Approximate values from a learned model for possibly hypothetical materials (not simulated directly):

formula, theory, remark, reversible work per unit area to separate the interface into two free surfaces [J m⁻²]
Cd(0001)/KBr(110) (rock salt structure) interface, ML-r2SCAN+rVV10, this method failed a lab check, 0.31